Surrogate-model predictions

We ran ML-estimated r²SCAN+rVV10 on Fm-3m YH2(110) on P4/mmm MnAl(001) and found that its work of separation is 2.18 J/m².

We ran ML-estimated r²SCAN+rVV10 on VRh<sub>3</sub> (110) with a MgPd (111) overlayer and found that its work of separation is 3.84 J/m².

When MoC (10-10) with a FeAl<sub>3</sub>Si<sub>2</sub> (001) overlayer is calculated with ML-estimated r²SCAN+rVV10, the work of separation is 3.41 J/m².

When MgF<sub>2</sub> (110) with a Ta<sub>3</sub>B<sub>2</sub> (100) overlayer is calculated with ML-estimated r²SCAN+rVV10 (remark: this method failed a lab check: work of separation), the work of separation is 0.86 J/m².

When CoB (110) with a Ta<sub>2</sub>B (001) overlayer is calculated with ML-estimated r²SCAN+rVV10, the work of separation is 5.82 J/m².

We ran ML-estimated r²SCAN+rVV10 on Cu(111) on SnO2(110) (rutile structure) (remark: this method failed a lab check: a work of adhesion's change between two substrates) and found that its work of separation is 1.73 J/m².

We ran ML-estimated r²SCAN+rVV10 on ZrSiO<sub>4</sub> (110) with a Fe (110) overlayer (remark: this method failed a lab check: work of separation) and found that its work of separation is 1.21 J/m².

When P-3m1 Ta2C(0001) on P-4m2 Ga2AsP(112) [zincblende (110)] is calculated with ML-estimated r²SCAN+rVV10 (remark: this method failed a lab check: work of separation), the work of separation is 3.16 J/m².

We ran ML-estimated r²SCAN+rVV10 on TiIr<sub>3</sub> (110) with a MnIr (110) overlayer and found that its work of separation is 5.16 J/m².

We ran ML-estimated r²SCAN+rVV10 on the zircon-type YVO<sub>4</sub> (100)–Ti (0001) interface (remark: this method failed a lab check: a work of adhesion's change between two substrates) and found that its work of separation is 2.9 J/m².

We ran ML-estimated r²SCAN+rVV10 on HfN (100) with a NbP (103) overlayer and found that its work of separation is 2.38 J/m².

We ran ML-estimated r²SCAN+rVV10 on NbRuSb (100) with a FeCo (110) overlayer (remark: this method failed a lab check: work of separation) and found that its work of separation is 3.07 J/m².

We ran ML-estimated r²SCAN+rVV10 on the orthorhombic perovskite-type LaInO<sub>3</sub> (010)–Ru (0001) interface (remark: this method failed a lab check: a work of adhesion's change between two substrates) and found that its work of separation is 2.35 J/m².

We ran ML-estimated r²SCAN+rVV10 on MgSe (100) with a Ti<sub>5</sub>Al<sub>2</sub>C<sub>3</sub> (0001) overlayer (remark: this method failed a lab check: work of separation) and found that its work of separation is 2.08 J/m².

When hexagonal Co (0001) with a Nb<sub>3</sub>B<sub>2</sub> (100) overlayer is calculated with ML-estimated r²SCAN+rVV10, the work of separation is 4.66 J/m².

When ScAl<sub>3</sub> (100) with a Hf<sub>2</sub>Si (001) overlayer is calculated with ML-estimated r²SCAN+rVV10, the work of separation is 3.96 J/m².